Machine-learning estimates, not calculations

Task: estimate the ML-estimated r2SCAN+rVV10 result for tetragonal niobium arsenide (103) on top of tetragonal Ta₂Ni (211).
Answer: work of separation 3.82 J/m^2

Task: estimate the ML-estimated r2SCAN+rVV10 result for tetragonal Ti₄O₅ (100) on top of cubic rhodium (100).
Answer: work of separation 4.22 J/m^2